At the ML-r2SCAN+rVV10 level, Al2Se6Sr3 (space group No. 15) shows a mean electron mass of 0.72 m_e.